Values estimated by a neural network for real and hypothetical materials:

## LaPd2PtB (Imma, orthorhombic)
ML-r²SCAN results
incompressibility: 147 GPa